According to ML-r2SCAN+rVV10 with HSE06 band edges, cubic NbIr3(100) deposited on orthorhombic Ag3PS4(010), fit 2 (remark: this method failed a lab check) has an E_c − E_F at the interface of 1.40 eV. At the ML-HSE06 level, Li4Mn5I6O7F2 [P63/mmc] shows an estimated band gap of 0.00 eV. According to ML-r2SCAN with HSE06 band edges, a VPt3/β-Ga2O3(001) Schottky contact (remark: this method failed a lab check) has an E_c − E_F at the interface of 0.49 eV. According to ML-HSE06, CaCl2 (calcium chloride) [P-3m1, No. 164] has a high-frequency dielectric constant ε_∞ of 2.64. According to ML-HSE06+SOC, In0.5625Al0.4375As/Hg0.375Mg0.625S0.4375Se0.5625 on GaAs0.3125Sb0.6875(001) (remark: this method failed a lab check) has a conduction band offset E_c(Hg0.375Mg0.625S0.4375Se0.5625) − E_c(In0.5625Al0.4375As) of -0.24 eV. According to ML-r2SCAN+rVV10 with HSE06 band edges, cubic KMgF3(100) on trigonal ZrS2(0001) has a valence band offset E_v(KMgF3) − E_v(ZrS2) of -2.08 eV. At the ML-r2SCAN+rVV10 level, glassy 70.9Y2O3–29.1TiO2 (mol%) (remark: a learned potential made the glass) shows a Young's modulus of 116 GPa. According to ML-r2SCAN with hybrid band edges, amorphous Sr2N2O7 on GaN (remark: a learned potential made the glass; this method failed a lab check) has a conduction band offset E_c(Sr2N2O7) − E_c(GaN) of 1.84 eV.